Surrogate-model predictions

Compound; Symmetry; Case; Method; Result
wurtzite AlN; -; nearest-neighbor pair of Cl substituting for N and an As atom occupying a N site; ML-HSE06; binding energy (positive if they attract) (As_N(0) + Cl_N(0) → As_N–Cl_N(0)) 0.3 eV
c-Si; -; substitutional indium on the silicon sublattice paired with palladium at a silicon site; surrogate HSE06; reaction energy gain for In_Si(-1) + Pd_Si(+1) → In_Si–Pd_Si(0) 0.99 eV
monoclinic HfO2; -; C-on-Hf substitution adjacent to one Li atom in an interstitial position; ML-predicted HSE06; Fermi-level-dependent binding energy at the host's own trapped hole's level 0.58 eV
sphalerite ZnSe; -; complex of substitutional La on the Zn sublattice and substitutional Mg on the Zn sublattice; ML-predicted HSE06; charge-conserving binding energy for La_Zn(+1) + Mg_Zn(0) → La_Zn–Mg_Zn(+1) 0.07 eV
rutile GeO2; P42/mnm; nearest-neighbor pair of a Sc atom occupying a Ge site and Ga replacing an O atom; surrogate HSE06; binding energy (positive if they attract) (Ga_O(0) + Sc_Ge(-1) → Ga_O–Sc_Ge(-1)) 0.17 eV
3C-SiC; -; 1NN complex of a single Mn interstitial with a single Nb atom replacing C; surrogate HSE06; binding energy of the pair in charge state +1 0.57 eV
2H-MoS2; P63/mmc; Fe on Mo's site next to Li on Mo's site; ML-predicted HSE06; charge-conserving binding energy for Fe_Mo(0) + Li_Mo(-3) → Fe_Mo–Li_Mo(-3) -0.1 eV
HfZrO4; Pc; nearest-neighbor pair of interstitial Fe and W replacing a Hf atom, an ordered alloy; surrogate HSE06; binding energy of the +2 complex 0.29 eV
wurtzite GaN; P63mc; complex of Li at a Ga site and an extra, interstitial Cl atom; estimated HSE06; binding energy (Fermi level at mid-gap) 2.43 eV
bulk hexagonal BN; -; substitutional Fe on the B site directly beside the Ca_B substitutional defect; ML-HSE06; binding energy (positive if they attract) (Ca_B(-1) + Fe_B(0) → Ca_B–Fe_B(-1)) 0.62 eV
α-quartz SiO2; -; Na_Si-N_i complex; ML-predicted HSE06; binding energy at E_F = the valence band's top 1.72 eV
rutile SnO2; -; iron interstitial beside scandium at a tin site; surrogate HSE06; pair binding energy for a Fermi level at the valence band's top 0.91 eV
α-SnO; P4/nmm; complex of Na in place of one Sn atom and a P atom occupying an O site; ML-HSE06; association energy for Na_Sn(-1) + P_O(-1) → Na_Sn–P_O(-2) -0.38 eV
sphalerite (ZnS); -; aluminum substituting for zinc next to silicon in place of one zinc atom; estimated HSE06; energy gain upon Al_Zn(+1) + Si_Zn(0) → Al_Zn–Si_Zn(+1) 0.23 eV
monoclinic ZrO2; P21/c; Ba-on-Zr substitution with the Cr interstitial as its nearest neighbour; ML-predicted HSE06; binding energy (positive if they attract) (Fermi level at the host's own trapped hole's level) -0.35 eV
bixbyite In2O3; -; In vacancy paired with a V_In vacancy; ML-predicted HSE06; binding energy for v_In(-3) + v_In(0) → v_In–v_In(-3) 1.02 eV
wurtzite ZnO; P63mc; first-neighbour pair formed by F occupying one O site and the Ge-on-Zn substitution; surrogate HSE06; binding energy when E_F lies at mid-gap -1.32 eV
alpha-Al2O3; R-3c; Li in place of one Al atom paired with Si on the Al site; ML-HSE06; charge-neutral pair binding energy 7.26 eV
zinc-blende GaSb; -; C on Sb's site next to Mg on Ga's site; estimated HSE06; E_B (neutral) 0.21 eV
cubic Sc2O3; Ia-3; B on Sc's site next to Te on O's site; ML-estimated HSE06; complex binding energy, B_Sc(0) + Te_O(+4) → B_Sc–Te_O(+4) 2.98 eV
β-Si3N4; P63/m; Sn_Si-V_Si complex; ML-estimated HSE06; pair binding energy at total charge +1 1.29 eV
crystalline InGaZnO4, with Ga and Zn ordered in rows; -; complex of Al in place of one Ga atom and a P_Ga substitution; surrogate HSE06; fixed-charge binding energy for Al_Ga(0) + P_Ga(0) → Al_Ga–P_Ga(0) 0.06 eV
cuprite Cu2O; -; C on O's site next to C on O's site; ML-estimated HSE06; binding energy (positive if they attract) (Fermi level at the conduction band's bottom) -0.2 eV
C; Fd-3m; Mg on C's site next to interstitial Li; ML-estimated HSE06; neutral binding energy 5.93 eV
cubic InP; F-43m; Be_In substitutional defect and Ga on the P sublattice on neighbouring sites; surrogate HSE06; binding energy (positive if they attract) (Be_In(-1) + Ga_P(+1) → Be_In–Ga_P(0)) 0.91 eV
hafnon, HfSiO4; -; Ge on Si's site next to Sb on Si's site; surrogate HSE06; binding energy with pair and constituents neutral 0.01 eV
MgO; Fm-3m; first-neighbour pair formed by the Li interstitial and In at a site normally held by Mg; surrogate HSE06; pair binding energy for a Fermi level at the conduction band's bottom 0.47 eV
β-Ga2O3; -; Fe at an interstitial site as a nearest neighbour of the W-on-Ga substitution; surrogate HSE06; complex binding energy with E_F at the conduction band's bottom 0.27 eV